Estimates for ideal, clean interfaces

{"formula": "Pd4S(001) [P-42_1c] covered by CoSn(10-10) [P6/mmm]", "xc": "surrogate r2SCAN+rVV10", "work of separation per unit area [J m⁻²]": 3.6}
{"formula": "Cr2AlC(0001) [P6_3/mmc] covered by Hf2Te(001) [C2/m]", "xc": "surrogate r2SCAN+rVV10", "work of separation per unit area [J m⁻²]": 2.7}